## tetragonal InNi4Cu [P4/mmm, tetragonal]
ML-r2SCAN results
plasma frequency: 4.95 eV

## Sr3Mn on amorphous Al2O3 with 7 O/nm² between them
ML-r2SCAN results
remark: a learned potential made the glass
unrelaxed work of separation: 2.33 J/m²

## hexagonal ScSi3N5 [P63/mmc, hexagonal], O_{N} defect
ML-DD-RSH-CAM results
remark: further charges may be stable
transition level above valence band (+1/0): 3.59 eV

## rhombohedral Mg4Se3S(10-11) [R3m, rhombohedral], from the bulk band edges
ML-r²SCAN+rVV10 results
ionization potential: 6.48 eV